Task: estimate the ML-DFT-r2SCAN result for Ba3Ta5Pd2F7 (C2/m).
Answer: estimated band gap 0.00 eV

Task: estimate the ML-DFT-r2SCAN result for Sm₃Pd₄In (#166).
Answer: modulus of elasticity in shear 23.9 GPa

Task: estimate the ML-DFT-r2SCAN result for LiCaH3 (Pm-3m) (at 300 K).
Answer: lattice thermal conductivity without isotope scattering 11.5 W/(m K)

Task: estimate the ML-DFT-r2SCAN result for InTbAl₃ (#156).
Answer: plasma energy 4.33 eV

Q: What does ML-r2SCAN+rVV10 with HSE06 band edges give for HfN(100)/monolayer WS₂ (remark: this method failed a lab check)?
A: The Schottky barrier to the conduction band is 0.29 eV.

Q: What does ML-r2SCAN+rVV10 with HSE06 band edges give for a trigonal SnSe₂(0001)/hexagonal AlN(11-20) heterostructure?
A: The barrier height for holes going from the film to the substrate is 0.44 eV.

Task: estimate the ML-r2SCAN+U result for the (201) face of Zn₂FeO₂(BO₃) (#55).
Answer: ionization potential 5.71 eV

Task: estimate the ML-r2SCAN with HSE06 band edges result for N on Se's site in CuInZrSe3 (Cmcm) (in the growth that favours it most) (remark: further charges may be stable).
Answer: defect formation energy E^f for a mid-gap Fermi level 1.18 eV